compound, space group, method, permittivity at 633 nm (ε1)
tetragonal vanadium nickel germanide (VNi6Ge), P4/mmm, ML-r2SCAN, -12.2
Sc2Zn4In2Au9, R3, ML-r2SCAN, -13.9
hexagonal intermetallic MgPd5Cu2, P6_3/mcm, ML-r2SCAN, -8.3
Mg2Zr3Ti3Ni16, Cm, ML-r2SCAN, -3.3
orthorhombic intermetallic VCo, Cmmm, ML-r2SCAN, 11.4
rhombohedral nickel iridium phosphide (Ni2IrP4), R-3m, ML-r2SCAN, 2.9
orthorhombic intermetallic CaPdBi3, Amm2, ML-r²SCAN+rVV10, -9.6
tetragonal intermetallic Ti4NbAl3, P4/mmm, ML-r2SCAN, -0.4
tetragonal iridium selenide (IrSe2), I4/mmm, ML-r2SCAN, 10.9
YPtSnAl2, I4mm, ML-r2SCAN, 1.7
tetragonal intermetallic Ru2IrGa, P4/mmm, ML-r2SCAN, -9.8
rhombohedral magnesium zirconium oxide (Mg2Zr2O3), R3m, ML-r2SCAN, 3.7